Estimates for ideal, clean interfaces

Within estimated r²SCAN+rVV10, Ag (111) in contact with PbO (001) (litharge structure) (remark: this method failed a lab check: a work of adhesion's change between two substrates) is found to have a work of separation of 0.63 J/m². Within estimated r²SCAN+rVV10, tetragonal Hf₂Ge (112)/cubic Sc₃InN (111) is found to have a work of separation of 3.06 J/m². orthorhombic TiSi (110)/hexagonal Pd₂Ge (101̄0) was studied in estimated r²SCAN+rVV10, where its work of separation equals 2.97 J/m². Fd-3m LaRh2(110) on Im-3m Mo(100) was studied in estimated r²SCAN+rVV10, where its work of separation equals 4.32 J/m². Within estimated r²SCAN+rVV10, cubic TiRu (110)/cubic BN (110) (remark: this method failed a lab check: work of separation) is found to have a work of separation of 3.26 J/m². Within estimated r²SCAN+rVV10, orthorhombic FeAl₃Si₂ (100)/tetragonal YPO₄ (110) (remark: this method failed a lab check: work of separation) is found to have a work of separation of 0.91 J/m². cubic HoHg (111)/cubic LaMg₂ (100) was studied in estimated r²SCAN+rVV10, where its work of separation equals 2.15 J/m². Within estimated r²SCAN+rVV10, W (110) (Im3̄m)/cubic Ta (111) is found to have a work of separation of 5.31 J/m². trigonal Co₂AlSi₂ (011̄1)/tetragonal Pt₂Si (100) was studied in estimated r²SCAN+rVV10, where its work of separation equals 3.09 J/m². tetragonal Sn (110)/cubic HfRu (100) was studied in estimated r²SCAN+rVV10, where its work of separation equals 3.54 J/m². orthorhombic CaSnO₃ (100)/monoclinic Ca₃WO₆ (010) was studied in estimated r²SCAN+rVV10, where its work of separation equals 3 J/m². Within estimated r²SCAN+rVV10, Fm-3m RbCl(110) on C2/c GdNbO4(110) is found to have a work of separation of 0.81 J/m². Within estimated r²SCAN+rVV10, rhombohedral PtCoO₂ (011̄2)/cubic Pd (100) is found to have a work of separation of 2.42 J/m². Ir (001) in contact with RhSi (110) (FeSi structure) was studied in estimated r²SCAN+rVV10 (remark: this method has passed no lab check, and failed one on pairs that react), where its work of separation equals 4.43 J/m². Within estimated r²SCAN+rVV10, Pnma NdScO3(001) on P-43m Cu3TaSe4(110) is found to have a work of separation of 1.03 J/m². Within estimated r²SCAN+rVV10, TaN (101̄0) (P6̄m2)/orthorhombic Sr₂Ta₂O₇ (010) (remark: this method failed a lab check: work of separation) is found to have a work of separation of 0.86 J/m². Within estimated r²SCAN+rVV10, trigonal MgBr₂ (0001)/cubic MgSe (100) is found to have a work of separation of 0.19 J/m². Within estimated r²SCAN+rVV10, cubic RbGeI₃ (110)/cubic BaSnO₃ (110) is found to have a work of separation of 0.7 J/m². Fm-3m DyH2(111) on P21/c MoO2(010) was studied in estimated r²SCAN+rVV10, where its work of separation equals 2.72 J/m². cubic Sc₃InN (110)/tetragonal MoSi₂ (001) was studied in estimated r²SCAN+rVV10, where its work of separation equals 2.76 J/m². cubic ScPt₃ (110)/cubic PtIn₂ (110) was studied in estimated r²SCAN+rVV10, where its work of separation equals 3.17 J/m². cubic ScRh₃ (110)/cubic ScNiBi (110) was studied in estimated r²SCAN+rVV10 (remark: this method failed a lab check: work of separation), where its work of separation equals 3.12 J/m². hexagonal BaAg₅ (101̄0)/orthorhombic Pd₃S (111) was studied in estimated r²SCAN+rVV10, where its work of separation equals 2.54 J/m². Within estimated r²SCAN+rVV10, F-43m BeS(110) on R3m GeTe(11-20) is found to have a work of separation of 0.3 J/m². P63/mmc Nb2GaC(0001) on R-3m LiCoO2(0001) was studied in estimated r²SCAN+rVV10 (remark: this method failed a lab check: work of separation), where its work of separation equals 0.81 J/m². Pd (001) in contact with YAlO₃ (001) (orthorhombic perovskite structure) was studied in estimated r²SCAN+rVV10 (remark: this method failed a lab check: a work of adhesion's change between two substrates), where its work of separation equals 1.5 J/m². tetragonal ZnP₂ (001)/orthorhombic ZrO₂ (110) was studied in estimated r²SCAN+rVV10, where its work of separation equals 1.2 J/m². Within estimated r²SCAN+rVV10, tetragonal WSi₂ (110)/hexagonal TaB₂ (101̄1) is found to have a work of separation of 3.14 J/m². Within estimated r²SCAN+rVV10, Im-3m Fe(100) on P63mc MoN(10-10) is found to have a work of separation of 4.2 J/m². Within estimated r²SCAN+rVV10, tetragonal TiGa₃ (112)/trigonal PbSb₂O₆ (101̄2) (remark: this method failed a lab check: work of separation) is found to have a work of separation of 2.11 J/m². I4/mcm CoSn2(100) on Fm-3m Co(111) was studied in estimated r²SCAN+rVV10, where its work of separation equals 2.25 J/m². Within estimated r²SCAN+rVV10, P63/mcm Mn5Ge3(10-10) on P63mc CdS(11-20) (remark: this method failed a lab check: work of separation) is found to have a work of separation of 1.01 J/m².